Values estimated by a neural network (not first-principles results).

| compound | symmetry | method | ρ(300 K) [μΩ-cm] |
|---|---|---|---|
| NiCoGaSe2S | Cc | ML-PBEsol + spin-orbit coupling | 88 |
| CuAuIn2 | Amm2 | ML-PBEsol | 8.0 |
| Bi$_{4}$Ti$_{17}$N$_{4}$O$_{2}$ | P4$_{2}$/m, no. 84 | ML-r2SCAN | 120 |
| AlNb$_{4}$C$_{3}$ | Pm-3m, no. 221 | ML-r2SCAN | 40.9 |
| Mg2Be9Cu6Sn3Au3 | Cmc21 | ML-r2SCAN | 16.5 |
| NMgCu$_{4}$ | F-43m, no. 216 | ML-r2SCAN | 13.4 |
| Cr$_{6}$C$_{5}$ | P-43m, no. 215 | ML-r2SCAN | 93 |
| Mg2Cu3Al | P63/mmc | ML-PBEsol | 6.9 |
| ThYN$_{2}$ | P4/mmm, no. 123 | ML-r2SCAN | 14.3 |
| Pd$_{21}$Ni$_{7}$ScY$_{3}$ | P-1, no. 2 | ML-r2SCAN | 21.4 |
| Ag$_{3}$PtSc$_{3}$ | R3m, no. 160 | ML-r2SCAN | 45.9 |
| BaPu2Ta6FeN6 | Cm | ML-r2SCAN | 92 |
| Au$_{2}$VTaNaRb$_{2}$ | P2/m, no. 10 | ML-r2SCAN | 62 |
| ZrCu2Al3 | P6/mmm | ML-r2SCAN | 17.8 |
| Ga$_{2}$Co$_{9}$Ge$_{7}$ | P6/mmm, no. 191 | ML-PBEsol | 13.6 |
| HfNb5 | Cmmm | ML-PBEsol | 35.3 |